Output of a DFT surrogate for known or invented materials.

Q: What does ML-r2SCAN+D4 give for Y$_{14}$TaGa$_{14}$Te$_8$ (R$\bar{3}$m)?
A: The B$_0$ is 72 GPa.

Q: What does ML-DFT-r2SCAN give for Ni$_2$GaAs (Pmmn)?
A: The B$_0$ is 145 GPa.

Q: What does ML-DFT-r2SCAN give for CsSc2Re2O7 (P2/m)?
A: The B$_0$ is 90 GPa.

Task: estimate the ML-DFT-r2SCAN result for MgRuPtAg (Pmmm).
Answer: B$_0$ 156 GPa

Q: What does ML-DFT-r2SCAN give for PdCu$_3$Al$_4$ (P4/mmm)?
A: The B$_0$ is 142 GPa.

Q: What does ML-r2SCAN+rVV10 give for La$_5$In$_4$Te (Immm)?
A: The B$_0$ is 51.2 GPa.

Task: estimate the ML-DFT-r2SCAN result for TaHf$_6$Mo$_2$ (C2/m).
Answer: B$_0$ 134 GPa

Q: What does ML-DFT-r2SCAN give for TaTiNb$_3$Bi$_2$ (P4/nmm)?
A: The B$_0$ is 57 GPa.

Task: estimate the ML-r2SCAN+rVV10 result for Na$_3$Li$_3$V$_2$O$_8$ (I$\bar{4}$).
Answer: B$_0$ 55 GPa

Task: estimate the ML-r2SCAN+rVV10 result for Zr$_3$ScO$_8$ (R$\bar{3}$m).
Answer: B$_0$ 195 GPa

Q: What does ML-DFT-r2SCAN give for Ba$_3$Y$_3$NiPd$_3$Pt$_2$ (Amm2)?
A: The B$_0$ is 53 GPa.

Task: estimate the ML-r2SCAN+U+rVV10 result for KCoP$_3$O$_9$ (R3).
Answer: B$_0$ 48.8 GPa

Task: estimate the ML-DFT-r2SCAN result for Li$_3$Mg$_2$MnZn$_2$Ni$_4$ (Pbam).
Answer: B$_0$ 84 GPa

Q: What does ML-r2SCAN+rVV10 give for Zn$_2$Sc$_2$O$_5$ (Ima2)?
A: The B$_0$ is 163 GPa.

Q: What does ML-DFT-r2SCAN give for Al2Re2SiGe4Ru5 (I4mm)?
A: The B$_0$ is 240 GPa.

Task: estimate the ML-DFT-r2SCAN result for La$_4$Cu$_3$Ag (Pmm2).
Answer: B$_0$ 50.2 GPa